Estimated by a model fitted to DFT

Se(10-10) on a CaPtF6(11-20) substrate by ML-predicted r2SCAN+rVV10 -> work of separation W_sep 0.41 J/m2
BaPdS2(110) on an AgGaSe2(110) substrate by ML-predicted r2SCAN+rVV10 -> work of separation W_sep 0.55 J/m2
Ir3Si4(100) on a PtP2(100) substrate by ML-predicted r2SCAN+rVV10 (remark: this method failed a lab check: work of separation) -> work of separation W_sep 2.73 J/m2
Cu(001) on LaGaO3(100) (orthorhombic perovskite structure) by ML-predicted r2SCAN+rVV10 (remark: this method failed a lab check: a work of adhesion's change between two substrates) -> work of separation W_sep 1.26 J/m2
Y2BiO2(001) on a Be2C(111) substrate by ML-predicted r2SCAN+rVV10 (remark: this method failed a lab check: work of separation) -> work of separation W_sep 1.1 J/m2
NiSi2(110) on a NdAlO3(11-20) substrate by ML-predicted r2SCAN+rVV10 (remark: this method failed a lab check: work of separation) -> work of separation W_sep 1.39 J/m2
F-43m GaP(111)B on Fd-3m Si(111) by ML-predicted r2SCAN+rVV10 -> work of separation W_sep 2.32 J/m2
Cr(100) on a Ti(0001) substrate by ML-predicted r2SCAN+rVV10 -> work of separation W_sep 3.56 J/m2
P6/mmm VB2(10-12) on R-3m KBiS2(10-14) by ML-predicted r2SCAN+rVV10 (remark: this method failed a lab check: work of separation) -> work of separation W_sep 2.28 J/m2
SrHg(111) on a Ta5Si3(101) substrate by ML-predicted r2SCAN+rVV10 -> work of separation W_sep 2.08 J/m2
Ta2N(0001) on a TlSbTe2(01-12) substrate by ML-predicted r2SCAN+rVV10 (remark: this method failed a lab check: work of separation) -> work of separation W_sep 2.61 J/m2
Ti3AlC(111) on a VB(010) substrate by ML-predicted r2SCAN+rVV10 -> work of separation W_sep 5.23 J/m2
Co2Si(101) on a HfGe2(021) substrate by ML-predicted r2SCAN+rVV10 -> work of separation W_sep 3.35 J/m2
CuPd(110) on top of SnO2(100) (rutile type) by ML-predicted r2SCAN+rVV10 (remark: this method failed a lab check: a work of adhesion's change between two substrates) -> work of separation W_sep 1.29 J/m2
Sr(001) on Ta2O5(110) (B-type pentoxide structure) by ML-predicted r2SCAN+rVV10 (remark: this method failed a lab check: a work of adhesion's change between two substrates) -> work of separation W_sep 1.84 J/m2
hexagonal C(0001) on a CoSi2(110) substrate by ML-predicted r2SCAN+rVV10 -> work of separation W_sep 0.35 J/m2
Nb3Au(100) on an Ag2F(10-10) substrate by ML-predicted r2SCAN+rVV10 -> work of separation W_sep 3.17 J/m2
Ga(010) on top of HfGeO4(001) (scheelite type) by ML-predicted r2SCAN+rVV10 (remark: this method failed a lab check: a work of adhesion's change between two substrates) -> work of separation W_sep 0.71 J/m2
P4/mmm FePt(001) on P63/mmc Nb2GaC(0001) by ML-predicted r2SCAN+rVV10 -> work of separation W_sep 5.75 J/m2
Ce(111) on top of Sr-terminated SrSnO3(010) (orthorhombic perovskite type) by ML-predicted r2SCAN+rVV10 (remark: this method failed a lab check: a work of adhesion's change between two substrates) -> work of separation W_sep 1.54 J/m2
YB6(111) on a Ni3S2(01-12) substrate by ML-predicted r2SCAN+rVV10 -> work of separation W_sep 2.15 J/m2
Tc(0001) on a Zr(0001) substrate by ML-predicted r2SCAN+rVV10 -> work of separation W_sep 4.65 J/m2
Ho(0001) on a Rh(110) substrate by ML-predicted r2SCAN+rVV10 -> work of separation W_sep 5.12 J/m2
Pd(001) on top of SrO(110) (rock salt type) by ML-predicted r2SCAN+rVV10 (remark: this method failed a lab check: a work of adhesion's change between two substrates) -> work of separation W_sep 1.57 J/m2
In(110) on a LaS(100) substrate by ML-predicted r2SCAN+rVV10 -> work of separation W_sep 1.12 J/m2
WB(112) on an AgCl(100) substrate by ML-predicted r2SCAN+rVV10 (remark: this method failed a lab check: work of separation) -> work of separation W_sep 1.32 J/m2
P42/mnm IrO2(100) on Fm-3m Ag(100) by ML-predicted r2SCAN+rVV10 -> work of separation W_sep 1.46 J/m2
Os(0001) on an Ag4SiO4(110) substrate by ML-predicted r2SCAN+rVV10 (remark: this method failed a lab check: work of separation) -> work of separation W_sep 2.25 J/m2
Fm-3m PbS(111) on Pnma TlAgTe(001) by ML-predicted r2SCAN+rVV10 -> work of separation W_sep 0.64 J/m2
FeNi(101) on a DyH2(111) substrate by ML-predicted r2SCAN+rVV10 -> work of separation W_sep 2.31 J/m2
Pt(111) on a Ba3W2O9(11-20) substrate by ML-predicted r2SCAN+rVV10 (remark: this method failed a lab check: work of separation) -> work of separation W_sep 0.83 J/m2
cubic TaN(100) on a BaHI(001) substrate by ML-predicted r2SCAN+rVV10 (remark: this method failed a lab check: work of separation) -> work of separation W_sep 0.35 J/m2